Output of a DFT surrogate for real and hypothetical materials (not calculations):

ML-r²SCAN+rVV10 run on ZnK₂Se₂(001) surface in Ibam finished: surface energy = 0.33 J/m²
ML-DFT-r2SCAN run on BeZnBN(0001) surface in P3̄m1 finished: work function = 4.07 eV
ML-DFT-r2SCAN run on FeZr₆Te₂(202̄1) surface in P6̄2m finished: surface energy = 1.33 J/m²
ML-DFT-r2SCAN run on Ta4ReAs4 in I4/m finished: shear modulus = 82 GPa
ML-DFT-r2SCAN run on Co₄Nb₄B₃N in Pm finished: bulk modulus = 277 GPa
ML-r²SCAN with HSE06 band edges run on NbK₂CsO₄ in I4̄2m, Pd substituting for Nb (remark: further charges may be stable) finished: transition level above valence band (0/-1) = 3.11 eV
ML-DFT-r2SCAN run on amorphous SiO2/HfO2 with an oxide layer of 50% Ac and 50% Tm (remark: a learned potential made the glass; this method failed a lab check; the HfO2 is largely crystalline) finished: threshold shift = -0.433 V
ML-r²SCAN+rVV10 run on Al₂MgLi₆Na₂Te₈(201) surface in C2, from the bulk band edges finished: ionization potential = 5.35 eV
ML-DFT-r2SCAN run on TaPt on amorphous HfSiO4 (remark: a learned potential made the glass) finished: unrelaxed work of separation = 1.63 J/m²
ML-DFT-r2SCAN run on Sn₂LiKCl₆ in P1 finished: electronic permittivity by r2SCAN = 3.31
ML-DFT-r2SCAN run on Ga₂CoMn in C2/m finished: formation energy = -0.17 eV per atom
ML-r²SCAN+rVV10 run on Ca2SeS in P4/mmm, (100) surface, from the bulk band edges finished: ionization potential = 5.07 eV
ML-DFT-r2SCAN run on Rh₂Pt₈Pd₆Ni₅ in R3m finished: predicted band gap = 0.00 eV
ML-r²SCAN+rVV10 run on elemental phosphorus in Cmce, dilute solid solution of silver finished: heat of solution from its element = 1.28 eV
ML-r²SCAN+rVV10 run on amorphous Fe52Hf35Zr13 oxide (remark: a learned potential made the glass) finished: density = 7.06 g/cm³
ML-r²SCAN+rVV10 run on PbRbAt₃(112̄0) surface in R3c finished: ionization potential = 5.77 eV